# Approximate values from a learned model for materials that may not exist (not calculations)

With ML-HSE06 + spin-orbit coupling, we obtain for the Ga0.4375Al0.5625P–GaAs heterointerface, pseudomorphic on GaAs(110) (remark: this method failed a lab check) a CBO (GaAs relative to Al0.5625Ga0.4375P) of -0.01 eV.